A fitted model's guesses for real and hypothetical materials:

At the ML-r²SCAN+U level, LaMg3O12Ti4 [Im-3, No. 204] shows a volume of 10.6 Å³/atom. At the ML-r2SCAN level, Cu4Fe5Pt2Ta3Zn3 [P-6m2, No. 187] shows a largest atomic moment of 2.59 μB. According to ML-r2SCAN, Co2GaTi2 [Immm, No. 71] has a mean sound speed of 3.14 km/s. At the ML-r²SCAN and r²SCAN+rVV10 level, P2S6Tl2 [Immm, No. 71] shows a birefringence of 0.235.